Estimated by a model fitted to DFT

Within ML-estimated r2SCAN+rVV10, VNi3(112) on a Pt(111) substrate is found to have a work of separation of 4.97 J/m².
R-3 ScCl3(0001) on Fd-3m Si(111) was studied in ML-estimated r2SCAN+rVV10, where its work of separation equals 0.3 J/m².
MoP2(010) on a FeAs2(001) substrate was studied in ML-estimated r2SCAN+rVV10 (remark: this method failed a lab check: work of separation), where its work of separation equals 2.04 J/m².
YB4(001) on a Nb4N5(001) substrate was studied in ML-estimated r2SCAN+rVV10, where its work of separation equals 2.76 J/m².